Surrogate-model predictions

P-3m1 Sc2C(01-11) on P-3m1 SiTe2(0001) / surrogate r2SCAN+rVV10 / work of separation: 1.8 J/m²
I4/mmm ZrAl3(001) on Pm-3m YPt3(100) / surrogate r2SCAN+rVV10 / work of separation: 6.02 J/m²
orthorhombic Ag₂GeS₃(100)/cubic cadmium telluride (110) / surrogate r2SCAN+rVV10 / work of separation: 0.26 J/m²
Pca21 HfO2(110) on R-3m LiCoO2(0001) / surrogate r2SCAN+rVV10 / work of separation: 1.97 J/m²
hexagonal hafnium(10-10)/tetragonal scandium vanadate (110) / surrogate r2SCAN+rVV10 (remark: this method failed a lab check: work of separation) / work of separation: 3.88 J/m²
fcc platinum(100)/hexagonal Ta₂AlC(0001) / surrogate r2SCAN+rVV10 / work of separation: 7 J/m²
fcc lead(111)/tetragonal dihafnium silicide (101) / surrogate r2SCAN+rVV10 / work of separation: 2.11 J/m²
trirutile magnesium antimonate (100)/cubic silver oxide (110) / surrogate r2SCAN+rVV10 / work of separation: 0.85 J/m²
orthorhombic dimolybdenum carbide (101)/rhombohedral strontium nitride iodide (0001) / surrogate r2SCAN+rVV10 (remark: this method failed a lab check: work of separation) / work of separation: 0.64 J/m²
hexagonal Hf₃Al₃C₅(0001)/trigonal zirconium disulfide (0001) / surrogate r2SCAN+rVV10 (remark: this method failed a lab check: work of separation) / work of separation: 1.85 J/m²
tetragonal krypton difluoride (101)/orthorhombic thorium diselenide (100) / surrogate r2SCAN+rVV10 / work of separation: 2.17 J/m²
cubic ScPd₃(110)/tetragonal V₃B₂(201) / surrogate r2SCAN+rVV10 / work of separation: 4.08 J/m²
cubic cobalt monosilicide (110)/hexagonal aluminum diboride (10-11) / surrogate r2SCAN+rVV10 / work of separation: 2.39 J/m²
hexagonal cobalt(10-10)/hexagonal BaAgSb(0001) / surrogate r2SCAN+rVV10 (remark: this method failed a lab check: work of separation) / work of separation: 0.84 J/m²
rock salt-type hafnium nitride (001) covered by titanium(0001) / surrogate r2SCAN+rVV10 (remark: this method has passed no lab check, and failed one on pairs that react) / work of separation: 3.64 J/m²
CsCl-type thorium monotelluride (110)/orthorhombic silver metagermanate (001) / surrogate r2SCAN+rVV10 (remark: this method failed a lab check: work of separation) / work of separation: 2.5 J/m²